PbHf₀.₂₅Ge₀.₇₅O₃–Ba₀.₅Sr₀.₅TiO₃ heterointerface grown on Ba₀.₅Ca₀.₅HfO₃(001); an ML model of a dielectric-dependent hybrid+SOC (remark: this method failed a lab check); conduction band offset ΔEc (positive if lower in PbHf₀.₂₅Ge₀.₇₅O₃): -0.15 eV
SrSn₀.₂₅Ti₀.₇₅O₃–BiGa₀.₂₅Sc₀.₇₅O₃ heterointerface grown on SrSn₀.₂₅Ti₀.₇₅O₃(001); an ML model of a dielectric-dependent hybrid+SOC (remark: this method failed a lab check); conduction band offset ΔEc (positive if lower in SrSn₀.₂₅Ti₀.₇₅O₃): 0.72 eV
β-(Al₀.₆₂₅Ga₀.₃₇₅)₂O₃–β-Al₀.₅In₀.₂₅Ga₁.₂₅O₃ heterointerface grown on β-Al₀.₇₅Ga₁.₂₅O₃(001); an ML model of a dielectric-dependent hybrid+SOC (remark: this method failed a lab check); conduction band offset ΔEc (positive if lower in β-Al₁.₂₅Ga₀.₇₅O₃): -1.01 eV
K₀.₅Na₀.₅NbO₃–PbTiO₃ heterointerface grown on NaSbO₃(001); an ML model of a dielectric-dependent hybrid+SOC (remark: this method failed a lab check); conduction band offset ΔEc (positive if lower in K₀.₅Na₀.₅NbO₃): 0.46 eV
Ba₀.₅Ca₀.₅Zr₀.₇₅Sn₀.₂₅O₃–Ba₀.₅Ca₀.₅Zr₀.₂₅Hf₀.₇₅O₃ heterointerface grown on CaSnO₃(001); an ML model of a dielectric-dependent hybrid+SOC (remark: this method failed a lab check); conduction band offset ΔEc (positive if lower in Ba₀.₅Ca₀.₅Zr₀.₇₅Sn₀.₂₅O₃): -0.09 eV
AgTaO₃–Ca₀.₅Pb₀.₅Sn₀.₅Ti₀.₅O₃ heterointerface grown on LaGaO₃(001); an ML model of a dielectric-dependent hybrid+SOC (remark: this method failed a lab check); conduction band offset ΔEc (positive if lower in AgTaO₃): 0.75 eV
β-Al1.25In0.5Ga0.25O3/β-AlIn0.25Ga0.75O3 on β-Ga2O3(010); an ML model of a dielectric-dependent hybrid+SOC (remark: this method failed a lab check); conduction band offset ΔEc (positive if lower in β-Al₁.₂₅In₀.₅Ga₀.₂₅O₃): 0.23 eV
β-AlIn₀.₅Ga₀.₅O₃–β-Al₀.₅In₀.₂₅Ga₁.₂₅O₃ heterointerface grown on β-Ga₂O₃(001); an ML model of a dielectric-dependent hybrid+SOC (remark: this method failed a lab check); conduction band offset ΔEc (positive if lower in β-AlIn₀.₅Ga₀.₅O₃): 0.07 eV
Ba₀.₅Ca₀.₅SnO₃–CaTiO₃ heterointerface grown on PbZrO₃(001); an ML model of a dielectric-dependent hybrid+SOC (remark: this method failed a lab check); conduction band offset ΔEc (positive if lower in Ba₀.₅Ca₀.₅SnO₃): 0.48 eV
β-Ga2O3/β-Al0.75In0.5Ga0.75O3 on β-Al0.25In0.25Ga1.5O3(−201); an ML model of a dielectric-dependent hybrid+SOC (remark: this method failed a lab check); conduction band offset ΔEc (positive if lower in β-Ga₂O₃): 0.31 eV
YScO₃–BiScO₃ heterointerface grown on LaScO₃(001); an ML model of a dielectric-dependent hybrid+SOC (remark: this method failed a lab check); conduction band offset ΔEc (positive if lower in YScO₃): -2.07 eV
β-(Al₀.₇₅In₀.₂₅)₂O₃–β-Al₁.₂₅In₀.₂₅Ga₀.₅O₃ heterointerface grown on β-Ga₂O₃(−201); an ML model of a dielectric-dependent hybrid+SOC (remark: this method failed a lab check); conduction band offset ΔEc (positive if lower in β-Al₁.₅In₀.₅O₃): -0.24 eV
AgNbO₃–K₀.₅Na₀.₅NbO₃ heterointerface grown on YInO₃(001); an ML model of a dielectric-dependent hybrid+SOC (remark: this method failed a lab check); conduction band offset ΔEc (positive if lower in AgNbO₃): 0.09 eV
YLuO₃–PbSnO₃ heterointerface grown on GdScO₃(001); an ML model of a dielectric-dependent hybrid+SOC (remark: this method failed a lab check); conduction band offset ΔEc (positive if lower in YLuO₃): -3.22 eV
SrHfO₃–Sr₀.₅Pb₀.₅HfO₃ heterointerface grown on LaScO₃(001); an ML model of a dielectric-dependent hybrid+SOC (remark: this method failed a lab check); conduction band offset ΔEc (positive if lower in SrHfO₃): -0.98 eV
β-Al₀.₇₅In₀.₅Ga₀.₇₅O₃–β-(Al₀.₁₂₅Ga₀.₈₇₅)₂O₃ heterointerface grown on β-Al₀.₇₅In₀.₂₅GaO₃(−201); an ML model of a dielectric-dependent hybrid+SOC (remark: this method failed a lab check); conduction band offset ΔEc (positive if lower in β-Al₀.₇₅In₀.₅Ga₀.₇₅O₃): -0.06 eV